Estimates only: a machine-learned model predicted what each named method would give, and no value below is a calculation or measurement. Some random noise has been added.

Our estimated r²SCAN estimate of the dopant segregation energy (best interface site relative to the semiconductor interior, negative if the interface is preferred) for an extra tantalum atom between lattice sites at the Hf5Ge3 (Mn5Si3 type)/Si(111) interface (remark: an idealized interface) is -3.59 eV.
The estimated r²SCAN number for the relaxed work of adhesion of a film of In(101) on N-terminated TaN(0001) (tungsten carbide type) with nitrogen at an areal density of 6.0 nm^-2 at the interface (remark: not checked against measurements) is about 1.5 J m⁻².
The separation energy per unit area (after relaxation, impurity kept on the side that minimizes the energy) obtained with estimated r²SCAN for the interface between Cu(111) and Al2O3(0001) (corundum type) containing boron impurities at 1.2e15 cm⁻² (remark: not checked against measurements) is 0.71 J m⁻².
The estimated r²SCAN data give the bulk-to-interface transfer energy (dopant energy at the best interface site minus that in the semiconductor) for substitutional selenium on the Ge site at the interface between Na and Ge(110) (remark: an idealized interface) as -3.6 eV.
With estimated HSE, the Eb (neutral defects, isolated defects minus complex) for vanadium on B's site next to interstitial C in BN (F-43m) is 3.38 eV.
